the AlTa5Si4B16 (010) surface (P-1, no. 2) was studied in ML-RPBE, where its S adsorption energy (RPBE) equals -1.22 eV. Pb7ZnSe8 (Fm-3m) (at 300 K) was studied in ML-r2SCAN+rVV10, where its lattice thermal conductivity κ_l in the absence of isotopic disorder equals 0.87 W/(m·K). Within ML-r2SCAN+rVV10 with HSE06 band edges, F-43m TiPtGe(100) on Pm-3m SrTiO3(100) is found to have a valence-band edge of TiPtGe above that of SrTiO3 of 2.83 eV. A neutral oxygen vacancy (VO) in W4Cu3O12 (Im-3, no. 204) (O-rich regime) was studied in ML-r2SCAN meta-GGA, where its E_form equals 5.21 eV.